Surrogate-model predictions.

Cd₂Fe₂Se₅ in bilayer form
functional: ML-r²SCAN+rVV10
remark: this method failed a lab check
W_sep: 0.319 J/m^2